| Compound | Theory | Segregation free energy at grain boundaries (ΔF_seg) [eV] |
|---|---|---|
| K solute in Au at 800 K | ML-r²SCAN | -0.92 |